Estimates, from a fitted model

ML-estimated heat of formation [eV/atom]
Cr5Se8 -0.70
cesium technetium iodide Cs₂TcI₆ -0.95
Na2ZrO3 -2.88
NbAl1.82Cu0.18 (P63/mmc) -0.43
scandium boride Sc₅B₃ -0.59
Gd₀.₆Pr₀.₄H₃O₃ (P6₃/m) -2.09
potassium cadmium tin chloride K₇Cd₃Sn₂Cl₂₁ -1.72
hafnium titanium cobalt oxide Hf₃Ti₆CoO₁₉ -3.29